# ML estimates (not calculations)

[ML-r2SCAN meta-GGA] F8 K2 Re1 (Pnma, #62): m_h = 31.5 m0